# Neural-network predictions (not calculations)

We ran ML-r²SCAN on Zn3Ru on amorphous ZrO2 (remark: a learned potential made the glass) and found that its unrelaxed interfacial separation energy per unit area is 1.1 J m-2.

We ran ML-r²SCAN on a film of IrW on a-ZrO2, with 2 interfacial O atoms per nm² (remark: a learned potential made the glass) and found that its unrelaxed interfacial separation energy per unit area is 3.2 J m-2.